| compound | space group | case | method | remark | result |
|---|---|---|---|---|---|
| Pnma PbBr2(101) on Pnma YCuS2(001) | - | - | ML-r2SCAN+rVV10 with HSE06 band edges | - | valence band offset Ev(PbBr₂) − Ev(YCuS₂) -1.19 eV |
| CdCuAgSiS₄ | I4̄ | In_{Cd} | ML-HSE | further charges may be stable | trap level Et − Ev (0/+) 1.79 eV |